Neural-network predictions for possibly hypothetical materials

| crystal | symmetry | functional | intensity of the strongest IR band [km/mol] |
|---|---|---|---|
| HfNiGe | F-43m | ML-r²SCAN | 572 |
| NiSiF6 | R-3 | ML-r2SCAN+U and HSE06 | 1272 |